Estimates, from a fitted model

# ML-estimated E_g [electron volts]; ML-estimated formation enthalpy [eV/atom]; ML-estimated thermal conductivity [W/(m K)]; ML-estimated melting point [K]
CsTe<sub>0.85</sub>S<sub>0.15</sub> (P6<sub>3</sub>/mmc, #194) = 1.7, -1.07, 0.472, 880
NiMg<sub>3</sub>Sb<sub>6</sub>O<sub>19</sub> = 3.4, -1.94, 14.6, 1800
AgCu<sub>1.96</sub>Tl<sub>0.04</sub>AsS<sub>4</sub> = 1.4, -0.21, 0.99, 920
Ca2MnGe2Se6O = 2.3, -1.23, 1.00, 1100
Cu<sub>0.3</sub>Ag<sub>0.7</sub>GaSe<sub>2</sub> = 1.7, -0.53, 1.03, 1100
Na<sub>0.58</sub>H<sub>0.42</sub>GaGe<sub>2</sub>O<sub>6</sub> = 5.0, -2.01, 3.53, 1300
Dy<sub>3</sub>B<sub>0.85</sub>Si<sub>0.15</sub>WO<sub>9</sub> = 3.9, -3.29, 1.87, 1900
AlBa<sub>2</sub>SbS<sub>5</sub> = 2.7, -1.58, 0.80, 1300
Ru<sub>2</sub>PbO<sub>4</sub> = 0.58, -1.10, 3.37, 1500
Sr<sub>4</sub>O<sub>3</sub> = 1.1, -2.50, 1.74, 1600
CeCl0.4Pd0.6CN2 = 2.4, -1.02, 2.65, 1400
PrKSe<sub>4</sub> = 1.6, -1.35, 1.13, 1200
AlN<sub>0.9</sub>P<sub>0.1</sub> = 4.9, -1.51, 24.1, 2400
Ti<sub>0.96</sub>Ni<sub>0.04</sub>O<sub>2</sub> = 3.1, -3.21, 6.5, 2000
Ba<sub>0.9</sub>Ca<sub>0.1</sub>N<sub>2</sub> = 1.3, -0.59, 1.65, 1200
ZnBr<sub>2</sub>O<sub>6</sub> = 4.9, -0.36, 1.67, 540